Estimated by a model fitted to DFT

gallium antimonide (GaSb), $\mathrm{O_{Sb}}$-$\mathrm{Mg_{Ga}}$ pair by ML-estimated HSE06 -> binding energy E$_b$ (($\mathrm{Mg_{Ga}}$–$\mathrm{O_{Sb}}$)$^{-}$ from $\mathrm{Mg_{Ga}}^{-}$ + $\mathrm{O_{Sb}}^{0}$, > 0 is attractive) 1.02 eV
monoclinic indium gallium zinc oxide (InGaZnO$_4$) [P2/m], $\mathrm{V_{Ga}}$-$\mathrm{Ti_{Zn}}$ pair, alloy in an ordered configuration by estimated HSE06 -> binding energy E$_b$ (Fermi level in the middle of the gap, > 0 is attractive) 1.96 eV
diamond cubic Si [Fd-3m], Bi on Si's site next to interstitial Cr by ML-predicted HSE06 -> binding energy E$_b$ (Fermi level in the middle of the gap, > 0 is attractive) -0.27 eV
bixbyite In$_2$O$_3$ [Ia$\bar{3}$], $\mathrm{Mn_{i}}$-$\mathrm{Lu_{In}}$ pair by ML-estimated HSE06 -> binding energy E$_b$ (($\mathrm{Lu_{In}}$–$\mathrm{Mn_{i}}$)$^{4+}$ from $\mathrm{Lu_{In}}^{0}$ + $\mathrm{Mn_{i}}^{4+}$, > 0 is attractive) 0.01 eV
zinc-blende CdTe [F-43m], F on Te's site next to interstitial vanadium (V, which isn't a vacancy) by estimated HSE06 -> binding energy E$_b$ (($\mathrm{F_{Te}}$–$\mathrm{vanadium_{i}}$)$^{+}$ from $\mathrm{F_{Te}}^{+}$ + $\mathrm{vanadium_{i}}^{0}$, > 0 is attractive) 0.59 eV
gallium nitride (GaN), $\mathrm{Sc_{Ga}}$-$\mathrm{As_{Ga}}$ pair by ML-predicted HSE06 -> binding energy E$_b$ (Fermi level in the middle of the gap, > 0 is attractive) 0.13 eV
polar orthorhombic HfO$_2$ [Pca2$_1$], $\mathrm{W_{Hf}}$-$\mathrm{Ti_{Hf}}$ pair by surrogate HSE06 -> binding energy E$_b$ (neutral defects, > 0 is attractive) 0.13 eV
3C-SiC [F$\bar{4}$3m], $\mathrm{O_{C}}$-$\mathrm{In_{Si}}$ pair by ML-estimated HSE06 -> binding energy E$_b$ (Fermi level in the middle of the gap, > 0 is attractive) 2.09 eV
wurtzite BeO [P63mc], Mo on Be's site next to Sc on Be's site by estimated HSE06 -> binding energy E$_b$ (($\mathrm{Mo_{Be}}$–$\mathrm{Sc_{Be}}$)$^{-}$ from $\mathrm{Mo_{Be}}^{0}$ + $\mathrm{Sc_{Be}}^{-}$, > 0 is attractive) 2.31 eV
aluminum nitride (AlN), complex formed by interstitial vanadium and Ca replacing Al by ML-estimated HSE06 -> binding energy E$_b$ (($\mathrm{Ca_{Al}}$–$\mathrm{vanadium_{i}}$)$^{+}$ from $\mathrm{Ca_{Al}}^{-}$ + $\mathrm{vanadium_{i}}^{2+}$, > 0 is attractive) 1.5 eV
alpha-Al$_2$O$_3$ [R$\bar{3}$c], $\mathrm{Zr_{Al}}$-$\mathrm{Li_{Al}}$ pair by estimated HSE06 -> binding energy E$_b$ (Fermi level at the conduction band minimum, > 0 is attractive) -0.41 eV
Ge, $\mathrm{Li_{i}}$-$\mathrm{K_{i}}$ pair by estimated HSE06 -> binding energy E$_b$ (neutral defects, > 0 is attractive) -0.16 eV
ZrSiO4 [I41/amd], Ga on Zr's site next to La on Si's site by ML-predicted HSE06 -> binding energy E$_b$ (neutral defects, > 0 is attractive) 1.9 eV
diamond (C), $\mathrm{Ga_{C}}$-$\mathrm{Cu_{C}}$ pair by surrogate HSE06 -> binding energy E$_b$ (($\mathrm{Cu_{C}}$–$\mathrm{Ga_{C}}$)$^{2+}$ from $\mathrm{Cu_{C}}^{+}$ + $\mathrm{Ga_{C}}^{+}$, > 0 is attractive) 4.13 eV
α-quartz SiO$_2$ [P3$_2$21], $\mathrm{K_{i}}$-$\mathrm{Be_{Si}}$ pair by estimated HSE06 -> binding energy E$_b$ (($\mathrm{Be_{Si}}$–$\mathrm{K_{i}}$)$^{0}$ from $\mathrm{Be_{Si}}^{-}$ + $\mathrm{K_{i}}^{+}$, > 0 is attractive) 1.9 eV
beta-Ga$_2$O$_3$, $\mathrm{Ni_{i}}$-$\mathrm{Ga_{i}}$ pair by surrogate HSE06 -> binding energy E$_b$ (($\mathrm{Ga_{i}}$–$\mathrm{Ni_{i}}$)$^{3+}$ from $\mathrm{Ga_{i}}^{3+}$ + $\mathrm{Ni_{i}}^{0}$, > 0 is attractive) 0.33 eV